hexagonal Rh4SbTe3 (P63/mmc) by ML-r2SCAN, quasi-harmonic to first order => mean linear thermal expansion at 300 K by r2SCAN 13 10⁻⁶/K